| crystal | theory | remark | work of separation [J/m²] |
|---|---|---|---|
| Si3Ge(210) [diamond structure (310)]/NaF(100) interface, lattice match 2 | ML-r2SCAN+rVV10 | this method failed a lab check | 0.44 |